Surrogate-model predictions for real and hypothetical materials:

ML-HSE06 + SOC predicts that the junction between AlAsSb (Sb content 93.75%) and In0.1875Al0.25Ga0.5625Sb grown on In0.4375Al0.5625Sb(001) (remark: this method failed a lab check) has a ΔEc (In0.1875Al0.25Ga0.5625Sb relative to AlAs0.0625Sb0.9375) of -0.38 eV. ML-BEEF-vdW, on RPBE's structures gives the orthorhombic BiLaSn2O8(001) surface (Immm) a BEEF-vdW hydrogen adsorption energy E_ads of -2.19 eV.